These calculated values have been blurred a little, so none is exact.

Note on a Σ11(113) grain boundary in Rh with H in hole 1: energy of segregation per defect with approximate HSE06 (VASP, on a learned potential's structure, coarse mesh) is about -0.1 eV.
The approximate r2SCAN (Ansatz, on a learned potential's structure, mesh ang: 32) data give the energy of segregation per defect for the O-doped Cu Σ11(113) grain boundary with one loose-site substitution per 4-fold cell as -0.15 eV.
Turning to the sulfur-substituted Σ5(310) grain boundary in molybdenum (roomy site), the approximate LDA (Quantum ESPRESSO, on a learned potential's structure, mesh ang: 32) energy of segregation per defect amounts to -1.99 eV.
In this work, the energy of segregation per defect for the Ru (10-11) grain boundary with O at interstitial site 1 at the approximate LDA (VASP, on a learned potential's structure, mesh ang: 32) level is about -1.11 eV.
For reference, the approximate r2SCAN meta-GGA energy of segregation per defect for the Ru (11-23) grain boundary with F at interstitial site 1 is -2.70 eV.
In the approximate r2SCAN meta-GGA description of the O-decorated Σ11(113) boundary in Co (interstitial position 1), the energy of segregation per defect is about -0.3 eV.
When the Cu Σ9(221) GB + C (interstitial, site 3) is treated with approximate r2SCAN meta-GGA, the energy of segregation per defect is -0.1 eV.
Next is a Σ13(510) grain boundary in Mo with S at interstitial sites 1 and 2, where approximate r2SCAN meta-GGA puts the energy of segregation per defect at -2.36 eV.
For the energy of segregation per defect of a vacancy-containing Ru (10-12) grain boundary (large-volume Ru site vacant), approximate r2SCAN (Ansatz, on a learned potential's structure, mesh ang: 32) yields -0.3 eV.
